Machine-learning estimates, not calculations

Within surrogate HSE06, an interstitial C atom immediately neighbouring the Ti-on-Si substitution in 4H-SiC is found to have a binding energy (positive if they attract) (Ti_Si(0) + C_i(-2) → Ti_Si–C_i(-2)) of 1.52 eV.

Within ML-predicted HSE06, Zr on the Al sublattice adjacent to one Mn atom in an interstitial position in alpha-Al2O3 [R-3c] is found to have an association energy for Zr_Al(+1) + Mn_i(0) → Zr_Al–Mn_i(+1) of 0.84 eV.